Output of a DFT surrogate for materials that may not exist (not first-principles results)

Calculations on the amorphous Al2O3/HfMn interface with ML-DFT (r2SCAN) (remark: a learned potential made the glass) yield an ideal work of separation with unrelaxed surfaces of 3.33 J/m^2.
With ML-r2SCAN+U, we obtain for CuNiV4O12 (#1) a G of 34.2 GPa.
Calculations on interstitial molybdenum (Mo_i) diffusion in AlMoO3 (#194) (ion charge: 1, path: the easiest) with ML-r2SCAN on a learned potential's paths yield a migration energy barrier of 1.43 eV.
Calculations on melt-quenched amorphous Ge-Si-O (cation ratio Ge:Si = 62:38) with ML-r2SCAN+rVV10 (remark: a learned potential made the glass) yield a formation energy of -2.19 eV atom⁻¹.
Calculations on melt-quenched amorphous Ga-Se-In (33 at.% Se and 13 at.% In, balance Ga) with ML-r2SCAN with HSE06's shift (remark: a learned potential made the glass; this method failed a lab check) yield an estimated Tauc gap of 0.72 eV.
With ML-DFT (r2SCAN), we obtain for MnSi2Ge2Pd2Rh (#161) an estimated E_gap of 0.00 eV.
With ML-PBEsol+U, we obtain for BaMnAsF (P4/nmm) a static dielectric constant of 14.1.
With ML-DFT (r2SCAN), we obtain for crystalline Ni3Zr on amorphous Al2O3 with 4.5 O/nm² between them (remark: a learned potential made the glass) an ideal work of separation with unrelaxed surfaces of 3.12 J/m^2.